| compound | symmetry | theory | predicted band-gap energy (incl. SOC) [eV] |
|---|---|---|---|
| Rh$_{3}$Ge$_{4}$ | C2/m, monoclinic | ML-r2SCAN | 0.00 |